# Learned estimates of DFT results for known or invented materials (not calculations)

ML-HSE06 hybrid DFT predicts that the (111) surface plane of K2BiMoO4(AsO4) (Ibca) (from the bulk band edges) has an IP of 6.57 eV.

ML-HSE06 hybrid DFT predicts that the (41-50) surface of Cs2PtTeO6 (P3) (from the bulk band edges) has an IP of 5.93 eV.

ML-r2SCAN meta-GGA predicts that the (100) surface of SrThF6 (Fm-3m) (from the bulk band edges) has an IP of 9.65 eV.

ML-HSE06 hybrid DFT gives the (103) surface plane of Sr2CaCu2HgO6 (P4/mmm) (from the bulk band edges) an IP of 4.86 eV.

ML-HSE06 hybrid DFT gives the (100) surface plane of C17H9Cl2IO3Pb (P-1) (from the bulk band edges) an IP of 6.51 eV.

ML-r2SCAN+rVV10 gives the (01-18) surface plane of CaMnBeP2 (P3m1) (from the bulk band edges) an IP of 3.94 eV.

ML-HSE06 hybrid DFT predicts that the (101) surface of Be3ZnSi4P8 (I-42d) (from the bulk band edges) has an IP of 5.68 eV.

ML-r2SCAN meta-GGA gives the (111) surface plane of Ag4SiO4 (P42/n) (from the bulk band edges) an IP of 5.79 eV.

ML-HSE06 hybrid DFT predicts that the (20-25) surface plane of CdHfO3 (R3c) (from the bulk band edges) has an IP of 7.33 eV.

ML-r2SCAN+U gives the (001) surface plane of RbCrAs2O7 (P-1) (from the bulk band edges) an IP of 6.10 eV.

ML-r2SCAN meta-GGA predicts that the (310) surface of BaLaAlHfO6 (F-43m) (from the bulk band edges) has an IP of 5.68 eV.

ML-r2SCAN+rVV10 gives the (105) surface plane of SnNF (Pmn21) (from the bulk band edges) an IP of 7.21 eV.

ML-HSE06 hybrid DFT gives the (010) surface plane of Y2CuAuO4 (Cc) (from the bulk band edges) an IP of 4.90 eV.

ML-HSE06 hybrid DFT gives the (001) surface of Ge4Si5O18 (C2) (from the bulk band edges) an IP of 9.97 eV.

ML-r2SCAN+rVV10 predicts that the (110) surface plane of Mg2SSe (I-42d) (from the bulk band edges) has an IP of 6.60 eV.

ML-r2SCAN meta-GGA predicts that the (10-1) surface plane of Li2ZnSiS4 (Pc) (from the bulk band edges) has an IP of 6.56 eV.

ML-r2SCAN meta-GGA gives the (100) surface of Na2MgZnF6 (P21/c) (from the bulk band edges) an IP of 8.52 eV.

ML-HSE06 hybrid DFT gives the (0001) surface plane of B22P4S3 (R-3m) (from the bulk band edges) an IP of 6.86 eV.

ML-r2SCAN meta-GGA gives the (0001) surface plane of Ba2Pr2ZnW2O12 (R-3) (from the bulk band edges) (remark: 4f levels left out) an IP of 5.13 eV.

ML-HSE06 hybrid DFT gives the (120) surface plane of LiH2PO3 (Pna21) (from the bulk band edges) an IP of 8.45 eV.

ML-r2SCAN meta-GGA gives the (110) surface of Mg2TiO4 (Pnma) (from the bulk band edges) an IP of 7.98 eV.

ML-HSE06 hybrid DFT predicts that the (101) surface plane of CdSiAsP (I212121) (from the bulk band edges) has an IP of 5.06 eV.

ML-r2SCAN+rVV10 predicts that the (111) surface plane of H11C12SeS2I3 (Pnma) (from the bulk band edges) has an IP of 5.25 eV.

ML-r2SCAN+rVV10 predicts that the (001) surface plane of Ba5Sb3F (I4/mcm) (from the bulk band edges) has an IP of 3.56 eV.

ML-HSE06 hybrid DFT gives the (0001) surface plane of GaTaN2 (P63/mmc) (from the bulk band edges) an IP of 4.20 eV.

ML-HSE06 hybrid DFT gives the (110) surface plane of CPN3 (C2/c) (from the bulk band edges) an IP of 7.94 eV.

ML-r2SCAN meta-GGA predicts that the (01-12) surface plane of MgAg2(CO3)2 (R-3) (from the bulk band edges) has an IP of 6.19 eV.

ML-r2SCAN+rVV10 predicts that the (210) surface plane of MgZnTe2 (Pmc21) (from the bulk band edges) has an IP of 5.75 eV.

ML-r2SCAN+U predicts that the (10-12) surface plane of Ba3CoNb2O9 (P63/mmc) (from the bulk band edges) has an IP of 5.33 eV.

ML-r2SCAN meta-GGA gives the (0001) surface plane of Cs4La3YSe8 (R-3m) (from the bulk band edges) an IP of 2.00 eV.

ML-HSE06 hybrid DFT predicts that the (001) surface plane of CoTaO4 (C2/m) (from the bulk band edges) has an IP of 8.08 eV.

ML-r2SCAN meta-GGA gives the (20-1) surface of Cs2PaF7 (C2/c) (from the bulk band edges) an IP of 8.39 eV.